Estimated by a model fitted to DFT

crystal; symmetry; case; method; remark; E(-/+) - E_VBM [eV]
monoclinic HfO2; P2_1/c; As–Si defect pair (AsO–SiHf); ML-predicted HSE06; shallow levels aren't counted; 2.59